Estimated by a model fitted to DFT

monoclinic HfO2, 1NN complex of Cu on the Hf sublattice with Be on the Hf sublattice
functional: estimated HSE06
remark: shallow levels aren't counted
transition level above valence band (0/-1): 0.95 eV